{"formula": "RbWF7", "sg": "Pa-3", "xc": "ML-r2SCAN+U", "bulk modulus [GPa]": 18}
{"formula": "iron cobalt platinum boride FeCo4PtB2", "sg": "I4/mcm", "xc": "ML-r2SCAN", "bulk modulus [GPa]": 227}
{"formula": "indium osmium oxide InOsO4", "sg": "P21/c", "xc": "ML-r2SCAN", "bulk modulus [GPa]": 207}
{"formula": "Ti3Al3Cu4", "sg": "Cmcm", "xc": "ML-r2SCAN", "bulk modulus [GPa]": 135}